Approximate values from a learned model for known or invented materials (not first-principles results).

Q: What does ML-r2SCAN give for cubic Ta6PtAl (Pm-3)?
A: The Drude plasma frequency is 3.4 eV.